Estimates for ideal, clean interfaces

1. cubic CoSi(100)/cubic AgCl(100): ML-estimated r2SCAN+rVV10 (remark: this method failed a lab check: work of separation) ideal work of separation (W_sep) 1.19 J m⁻²
2. Cu3Au(111) bonded to Mo-terminated Mo2B(001): ML-estimated r2SCAN+rVV10 (remark: this method has passed no lab check, and failed one on pairs that react) separation work 3.86 J m⁻²
3. cubic BP(110)/tetragonal K2UO4(001): ML-estimated r2SCAN+rVV10 ideal work of separation (W_sep) 0.41 J m⁻²
4. hexagonal Tm(10-10)/cubic TmTl(110): ML-estimated r2SCAN+rVV10 ideal work of separation (W_sep) 2.09 J m⁻²
5. cubic RbBr(100)/cubic YPtSb(110): ML-estimated r2SCAN+rVV10 ideal work of separation (W_sep) 0.46 J m⁻²
6. I4/mcm Zr2Ni(101) on P-31m Ta2N(10-10): ML-estimated r2SCAN+rVV10 ideal work of separation (W_sep) 4.45 J m⁻²
7. P63/mmc Ta2AlC(0001) on Fd-3m PrPt2(111): ML-estimated r2SCAN+rVV10 ideal work of separation (W_sep) 3.96 J m⁻²
8. P-3m1 Ba5Nb4O15(0001) on C2/c SnNb2O6(100): ML-estimated r2SCAN+rVV10 ideal work of separation (W_sep) 0.67 J m⁻²
9. cubic TmIn3(111)/hexagonal TaB2(10-12): ML-estimated r2SCAN+rVV10 ideal work of separation (W_sep) 2.76 J m⁻²
10. cubic Ra(110)/hexagonal WC(10-10): ML-estimated r2SCAN+rVV10 ideal work of separation (W_sep) 2.2 J m⁻²
11. cubic ScNi2(100)/orthorhombic TiSi(110): ML-estimated r2SCAN+rVV10 ideal work of separation (W_sep) 3.38 J m⁻²
12. tetragonal TiAl(001)/orthorhombic ZrPtGe(101): ML-estimated r2SCAN+rVV10 ideal work of separation (W_sep) 4.42 J m⁻²
13. cubic TiTc(100)/monoclinic TaAs2(20-1): ML-estimated r2SCAN+rVV10 ideal work of separation (W_sep) 3.58 J m⁻²
14. P-3m1 Ni2In3(01-11) on Pm-3n Cr3Si(100): ML-estimated r2SCAN+rVV10 ideal work of separation (W_sep) 3.05 J m⁻²
15. Fm-3m ScSe(100) on Fd-3m Si(111): ML-estimated r2SCAN+rVV10 (remark: this method failed a lab check: work of separation) ideal work of separation (W_sep) 1.86 J m⁻²
16. P-3m1 Ta2C(0001) on Pm-3m ZrRu(110): ML-estimated r2SCAN+rVV10 ideal work of separation (W_sep) 5.12 J m⁻²
17. Cmcm ZrSi(001) on Im-3m Ta(110): ML-estimated r2SCAN+rVV10 ideal work of separation (W_sep) 3.69 J m⁻²
18. Pm-3m VTc(100) on P-3m1 BaMg2Sb2(0001): ML-estimated r2SCAN+rVV10 (remark: this method failed a lab check: work of separation) ideal work of separation (W_sep) 2.33 J m⁻²
19. hexagonal VB2(10-12)/orthorhombic PtSi(101): ML-estimated r2SCAN+rVV10 ideal work of separation (W_sep) 3.19 J m⁻²
20. P-3m1 Hf2N2S(0001) on R-3m B6As(0001): ML-estimated r2SCAN+rVV10 ideal work of separation (W_sep) 2.59 J m⁻²
21. rhombohedral PdCoO2(0001)/orthorhombic Cu2GeTe3(101): ML-estimated r2SCAN+rVV10 ideal work of separation (W_sep) 2.8 J m⁻²
22. orthorhombic CuSe2(010)/tetragonal NbPd3(112): ML-estimated r2SCAN+rVV10 ideal work of separation (W_sep) 1.9 J m⁻²
23. tetragonal TaAs(101)/hexagonal MgB2(0001): ML-estimated r2SCAN+rVV10 ideal work of separation (W_sep) 3.69 J m⁻²
24. cubic TmTl(100)/cubic C(100): ML-estimated r2SCAN+rVV10 (remark: this method failed a lab check: work of separation) ideal work of separation (W_sep) 4.39 J m⁻²
25. hexagonal TaSi2(10-11)/orthorhombic TlI(010): ML-estimated r2SCAN+rVV10 (remark: this method failed a lab check: work of separation) ideal work of separation (W_sep) 0.6 J m⁻²
26. cubic Ca(110)/orthorhombic YGe3(021): ML-estimated r2SCAN+rVV10 ideal work of separation (W_sep) 2.01 J m⁻²
27. Cmcm ZrSi(111) on P4/mmm SrNb4O6(001): ML-estimated r2SCAN+rVV10 ideal work of separation (W_sep) 1.3 J m⁻²
28. Pm-3n Nb3Sn(110) on Fm-3m Au(100): ML-estimated r2SCAN+rVV10 ideal work of separation (W_sep) 4.08 J m⁻²
29. cubic CoSi(111)/hexagonal Nd(0001): ML-estimated r2SCAN+rVV10 ideal work of separation (W_sep) 3.83 J m⁻²
30. tetragonal CoPt(101)/tetragonal FeF2(001): ML-estimated r2SCAN+rVV10 (remark: this method failed a lab check: work of separation) ideal work of separation (W_sep) 1.04 J m⁻²
31. hexagonal Ti(10-11)/rhombohedral Ba3Nb2O8(0001): ML-estimated r2SCAN+rVV10 (remark: this method failed a lab check: work of separation) ideal work of separation (W_sep) 1.28 J m⁻²
32. tetragonal In(101)/cubic ZrB12(111): ML-estimated r2SCAN+rVV10 ideal work of separation (W_sep) 1.98 J m⁻²